compound & symmetry & system & theory & remark & result \\
\hline
OsSb2 & Pnnm & (101) surface & ML-r2SCAN & - & ionization potential 4.70 eV \\
amorphous Si-Al-O-N (cation ratio Si:Al = 58:42, N/(N+O) = 0.32) & - & - & ML-r²SCAN with HSE06's shift & a learned potential made the glass; this method failed a lab check & estimated Tauc gap 5.44 eV \\
Hf & P6/mmm, No. 191 & dilute solid solution of tin & ML-r2SCAN & - & heat of solution from its element -0.74 eV \\
CaCrO4(100) [I4_1/amd] covered by Bi(0001) [R-3m] & - & - & ML-r²SCAN+rVV10 & this method failed a lab check & work of separation 0.34 J/m² \\
BiOBr(001) [P4/nmm]/NaMgF3(101) [Pnma] junction & - & - & ML-r²SCAN+rVV10 with HSE06 band edges & - & valence offset (film less substrate) 1.80 eV \\
SnCdCs2Cl6 & R-3, No. 148 & - & ML-HSE06 & - & estimated band gap 2.76 eV \\
PoPd6PbO16 & I41md & - & ML-G0W0 with spin-orbit coupling & - & estimated band gap 0.83 eV \\
MgSi3C2N2 & Pmn2_1, No. 31 & - & ML-DD-RSH-CAM & - & estimated band gap 4.29 eV \\
NaBr(100) [Fm-3m]/InVO4(011) [Cmcm] junction & - & - & ML-r²SCAN+rVV10 with HSE06 band edges & - & valence offset (film less substrate) 0.96 eV \\
(001) Ag2Ti10Cs3N15 surface & P2/m, No. 10 & - & ML-r2SCAN & - & ionization potential 1.42 eV \\
InAuRh2 & R-3, No. 148 & - & ML-r2SCAN & - & formation energy -0.17 eV/atom \\
Rh2MgCaO5 & P2/m, No. 10 & - & ML-r²SCANh & - & electronic permittivity 5.47 \\